| Formula | Space group | Case | Theory | Remark | Result |
|---|---|---|---|---|---|
| VCoGe | F-43m | - | ML-r2SCAN | without LO-TO splitting | highest zone-center phonon frequency 295 cm-1 |
| CaY4Ge4Te | Pnma | - | ML-r2SCAN | - | plasma frequency 2.1 eV |
| diamond-type C(001)–W(110) interface | - | - | ML-r2SCAN+rVV10 | this method failed a lab check | work of separation 4.6 J/m² |
| Zr3Cu4Si2 on 6H-SiC(000-1) | - | - | ML-r2SCAN with HSE06 band edges | this method failed a lab check | electron barrier 0.6 eV |
| TlInTe2(110) [I4/mcm] with a B6As(0001) [R-3m] overlayer | - | - | ML-r2SCAN+rVV10 | this method failed a lab check | work of separation 1.1 J/m² |
| AgInTeS | Cc | Sn-on-In substitution (Sn_{In}) | ML-DD-RSH-CAM | further charges may be stable | transition level above valence band (0/-1) 1.4 eV |
| crystalline Hf3ZrC4/a-Al2O3, interfacial oxygen 4.5 nm⁻² | - | - | ML-r2SCAN | a learned potential made the glass; this method failed a lab check | effective work function 3.7 eV |
| SnSb4Se8 | F-43m | Sb antisite on the Se site (Sb_{Se}) | ML-HSE06 | further charges may be stable | transition level above valence band (+1/0) 0.4 eV |
| Rb3CdNp2O9 | P1 | - | ML-r2SCAN+U and HSE06 | - | static dielectric constant 12 |
| amorphous P11S89 | - | - | ML-r2SCAN with HSE06's shift | a learned potential made the glass; this method failed a lab check | predicted Tauc gap 2.6 eV |
| YRh2(100) [Fd-3m] with a MgSb2O6(100) [P42/mnm] overlayer | - | - | ML-r2SCAN+rVV10 | this method failed a lab check | work of separation 3.7 J/m² |
| TlVCl3 | P63/mmc | - | ML-r2SCAN+U | - | predicted band gap 2.8 eV |